Machine-learning estimates, not calculations

[ML-r2SCAN+rVV10] I4/mmm Sr4P2O(110) on I4/m Ga2Te5(100): work of separation per unit area = 0.63 J m-2
[ML-r2SCAN+rVV10] Pr2O2Te(101) on SrGd2O4(100): work of separation per unit area = 1.07 J m-2
[ML-r2SCAN+rVV10] Bi2Se3(0001) on CuCrO2(1-102): work of separation per unit area = 0.45 J m-2
[ML-r2SCAN+rVV10] Cr(110)/monazite-type LaPO4(001) (remark: this method failed a lab check: a work of adhesion's change between two substrates): interface separation energy = 1.29 J m-2
[ML-r2SCAN+rVV10] Hf(0001) on PbZrO3(001) (remark: this method failed a lab check: work of separation): work of separation per unit area = 2.24 J m-2
[ML-r2SCAN+rVV10] Sb(0001) on SiO2(100) (rutile structure) (remark: this method failed a lab check: a work of adhesion's change between two substrates): interface separation energy = 0.24 J m-2
[ML-r2SCAN+rVV10] Os(0001) on WN(10-10): work of separation per unit area = 3.15 J m-2
[ML-r2SCAN+rVV10] Ag(111) on TiN(100): work of separation per unit area = 1.28 J m-2
[ML-r2SCAN+rVV10] Fm-3m ScSb(100) on Pnnm OsSb2(110) (remark: this method failed a lab check: work of separation): work of separation per unit area = 0.84 J m-2
[ML-r2SCAN+rVV10] V3B4(001) on Y2BiO2(101): work of separation per unit area = 2.11 J m-2
[ML-r2SCAN+rVV10] YB6(110) on LaGa2(10-12): work of separation per unit area = 2.43 J m-2
[ML-r2SCAN+rVV10] Ti2GaC(0001) on RbAlF4(100) (remark: this method failed a lab check: work of separation): work of separation per unit area = 1.01 J m-2
[ML-r2SCAN+rVV10] R-3m PtTe(0001) on R-3m Pt3Te4(0001): work of separation per unit area = 0.69 J m-2
[ML-r2SCAN+rVV10] LuNiSb(110) on SrS(100): work of separation per unit area = 0.86 J m-2
[ML-r2SCAN+rVV10] FePt(001) on AlB2(10-11): work of separation per unit area = 5 J m-2
[ML-r2SCAN+rVV10] Fd-3m LuIr2(100) on Fm-3m Rb2SnCl6(100) (remark: this method failed a lab check: work of separation): work of separation per unit area = 0.56 J m-2
[ML-r2SCAN+rVV10] CaZn2As2(10-11) on CaS(100): work of separation per unit area = 0.85 J m-2
[ML-r2SCAN+rVV10] P6/mmm BaAg5(10-10) on Pmn21 Te2SO7(010) (remark: this method failed a lab check: work of separation): work of separation per unit area = 0.77 J m-2
[ML-r2SCAN+rVV10] Pd13Te3(111) on V2AlC(0001): work of separation per unit area = 4.34 J m-2
[ML-r2SCAN+rVV10] Ta(100) on NbSb2(10-1): work of separation per unit area = 2.76 J m-2
[ML-r2SCAN+rVV10] MoSi2(001) on CuInTe2(110) (remark: this method failed a lab check: work of separation): work of separation per unit area = 1.06 J m-2
[ML-r2SCAN+rVV10] Pm-3m Na3OCl(100) on P4/nmm NaMgAs(001): work of separation per unit area = 1.04 J m-2
[ML-r2SCAN+rVV10] Nb2B3(010) on Hf3Si2(100): work of separation per unit area = 4.1 J m-2
[ML-r2SCAN+rVV10] LiZnP(110) on V2MoO8(010): work of separation per unit area = 1.52 J m-2
[ML-r2SCAN+rVV10] SrPd2(100) on Hf5Al3N(10-10): work of separation per unit area = 2.94 J m-2
[ML-r2SCAN+rVV10] PtSb(10-10) on AlP(100) (remark: this method failed a lab check: work of separation): work of separation per unit area = 1.53 J m-2
[ML-r2SCAN+rVV10] Ta3Al2C(100) on Y4C5(110): work of separation per unit area = 3.17 J m-2
[ML-r2SCAN+rVV10] GdVO4(100) on Rb2PtCl6(111): work of separation per unit area = 0.5 J m-2
[ML-r2SCAN+rVV10] P21/c Ag2SiS3(001) on P-4m2 CdZnTe2(100) [zincblende (110)]: work of separation per unit area = 0.37 J m-2
[ML-r2SCAN+rVV10] Au(100) on CsO(011) (remark: this method failed a lab check: work of separation): work of separation per unit area = 0.55 J m-2
[ML-r2SCAN+rVV10] HfGe2(001) on Zr2N2S(0001) (remark: this method failed a lab check: work of separation): work of separation per unit area = 1.57 J m-2
[ML-r2SCAN+rVV10] Pb(111) on SrO-ended SrTiO3(001) (cubic perovskite structure) (remark: this method failed a lab check: a work of adhesion's change between two substrates): interface separation energy = 0.47 J m-2